Machine-learning estimates, not calculations

At the ML-r²SCAN level, vacancy-mediated vanadium diffusion on the Rh sublattice in Rh shows a migration barrier of 1.68 eV.
At the ML-predicted r2SCAN level, interstitial Co atoms, q = +3 in monoclinic ZrO2 shows a hopping barrier for long-range diffusion of 3.37 eV.
According to ML-estimated HSE06, mobile interstitial N [+3] in Cu2O (cuprite) has an activation energy for migration of 0.85 eV.
At the surrogate HSE06 level, C migration by the vacancy mechanism in Si2N2O in Cmc21 (orthorhombic, on N's site, paired with a vacancy of N, charge 0) shows an energy barrier for diffusion (excluding formation) of 4.74 eV.
At the ML-estimated r2SCAN level, the 0 state of the Co interstitial in 4H-SiC shows a migration barrier of 1.22 eV.
According to ML-predicted r2SCAN, the interstitial Ru atom carrying total charge +4 in AlN (wurtzite) has a long-range migration barrier of 2.75 eV.
According to surrogate r2SCAN, Pd in interstitial configuration, q = +1 in SiGe (ordered zinc-blende) has a migration barrier of 0.35 eV.
At the ML-r2SCAN level, Sn(i) with charge +2 in ZnS in F-43m (zinc-blende) shows a diffusion barrier of 1.03 eV.
At the ML-r2SCAN level, the interstitial Ag atom in the +1 charge state in GaN in P63mc (wurtzite) shows a hopping barrier for long-range diffusion of 0.65 eV.
According to surrogate r2SCAN, Sb migration by the interstitial mechanism in Al2O3 in C2/m (θ-phase, charge +1) has a long-range migration barrier of 0.47 eV.
According to surrogate HSE06, interstitial Ge diffusion in Y3Al5O12 in Ia-3d (garnet, charge +4) has a kinetic barrier to long-range diffusion of 1.3 eV.
At the surrogate r2SCAN level, the +3 state of Sc in interstitial configuration in TiO2 in I41/amd (anatase) shows a migration enthalpy of 1.16 eV.
At the ML-estimated r2SCAN level, diffusing As interstitials [+1] in ZrSiO4 (zircon-type) shows a migration enthalpy of 0.55 eV.
At the surrogate HSE06 level, the +4 state of Ru in interstitial configuration in BeO (wurtzite) shows a rate-limiting migration barrier of 2.85 eV.
At the surrogate r2SCAN level, the 0 state of interstitially diffusing Fe in InGaZnO4 in P2/m (ordered crystalline) shows an energy barrier for diffusion (excluding formation) of 0.49 eV.
At the surrogate HSE06 level, interstitial Cu carrying total charge +2 in zinc-blende BAs shows a hopping barrier for long-range diffusion of 1.37 eV.
At the surrogate r2SCAN level, the interstitial Ti atom in the +2 charge state in litharge-type SnO shows a long-range migration barrier of 0.97 eV.
According to ML-r2SCAN, mobile interstitial Ge in charge state 0 in bixbyite Sc2O3 has a diffusion barrier of 1 eV.
At the surrogate r2SCAN level, interstitial As atoms in the -1 charge state in ZnSe (zinc-blende) shows a hopping barrier for long-range diffusion of 0.72 eV.
According to surrogate HSE06, the interstitial Pd atom with charge +2 in germanium has an energy barrier for diffusion (excluding formation) of 0.53 eV.
According to surrogate r2SCAN, the Se_O-V_O pair in charge state 0 in Y2O3 (bixbyite) has a hopping barrier for long-range diffusion of 3 eV.
According to estimated r2SCAN, the Li_Zr–V_Zr complex in rock-salt ZrN has a kinetic barrier to long-range diffusion of 3.15 eV.
At the ML-HSE06 level, diffusing Pd interstitials in charge state 0 in β-Ga2O3 shows a migration barrier of 0.3 eV.
At the ML-estimated HSE06 level, interstitial Au atoms in charge state +3 in MgO in Fm-3m (rock-salt) shows a rate-limiting migration barrier of 1.57 eV.
At the surrogate r2SCAN level, interstitial Ta atoms in charge state +5 in rhombohedral LaAlO3 shows a migration barrier of 3.81 eV.
At the ML-r2SCAN level, Br migration by the interstitial mechanism in BN in F-43m (zinc-blende, charge +3) shows a migration barrier of 3.69 eV.
At the ML-estimated r2SCAN level, Zr on the Zn site paired with a Zn vacancy in the 0 charge state in ZnTe (zinc-blende) shows a migration barrier of 1.46 eV.
According to surrogate r2SCAN, interstitial Cu with charge -1 in C in Fd-3m (diamond-cubic) has a kinetic barrier to long-range diffusion of 4.45 eV.
According to ML-predicted r2SCAN, S hopping via vacancies in GaAs in F-43m (zinc-blende, on As's site, paired with a vacancy of As, charge 0) has a migration barrier of 2.56 eV.
At the ML-HSE06 level, the 0 state of the interstitial Sn atom in WSe2 (bulk 2H) shows an activation energy for migration of 1.22 eV.
According to ML-predicted r2SCAN, O_Au + V_Au complex in Au in Fm-3m (fcc) has an activation energy for migration of 0.36 eV.
At the estimated r2SCAN level, Au interstitial [+1] in CaF2 in Fm-3m (fluorite-type) shows a kinetic barrier to long-range diffusion of 1.26 eV.